Estimates, from a fitted model

# ML-estimated thermal conductivity λ [W/(cm K)]; ML-estimated formation enthalpy [eV per atom]; ML-estimated average volume per atom [Å³]
Li₂SnTe₃ 0.0181 -0.65 31.1
La2Ga3N5 0.055 -1.06 13.88
LaB₅.₉₈Zn₀.₀₂ [Pm3̄m, cubic] 1.01 -0.55 10.29
Mg2Ge0.15Si0.85 0.0433 -0.25 21.4
Al2GeO5 0.085 -2.93 10.66
Bi₂MgO₄ 0.0216 -1.73 15.33
Cd₀.₉₆Ca₀.₀₄F₂ 0.0316 -2.50 13.11
Ca₁.₀₀₄Mg₀.₉₆₂₄Co₀.₀₁₉₆Fe₀.₀₁₁Mn₀.₀₀₃C₂O₆ 0.055 -2.38 10.61
Al₂Ca₅P₆ 0.0236 -1.19 22.4
Zr0.82Bi0.18O1.926 0.0205 -3.32 12.37
HfO₂Te₂Zn₂ 0.0175 -1.69 20.2
Al₅Dy₃O₁₂ 0.092 -3.66 10.84
W₀.₉₇Ta₀.₀₃Se₂ 0.240 -0.64 20.3
Nb₂NiSe₅ 0.0252 -0.81 20.3
Ba₃Se₇Zr₂ [P4₂/mnm, tetragonal] 0.0067 -1.94 29.5
magnesium germanium diarsenide 0.084 -0.34 24.3
BiNaOSe 0.0092 -1.11 20.6
strontium gadolinium tantalate 0.0250 -3.45 14.32
Mg₀.₃₂Zn₀.₆₈Te 0.0377 -0.74 29.6
ClCs₃O₅ 0.0067 -1.28 22.1
Na2O5 0.0209 -0.77 13.54
Bi6RuS11 0.0085 -0.34 24.2
Bi₂Mg₂Sr 0.0382 -0.68 31.6
Fe₁.₉₄Cr₀.₀₆O₃ 0.094 -1.72 10.13
CoTiBi 0.136 -0.36 18.01
ordered Br₃.₅I₀.₅GeLi₀.₅Rb₁.₅ 0.00369 -1.36 34.6
P₃Ru 0.225 -0.58 15.21
CuBiBr2O 0.0064 -0.85 21.5
Cs₃F₅Pb 0.0052 -2.68 25.3
Si0.95Pb0.05 0.203 0.02 20.9
Sr3FeP3 0.0163 -1.07 25.0
CaRu2Ge2 [I4/mmm] 0.166 -0.52 18.09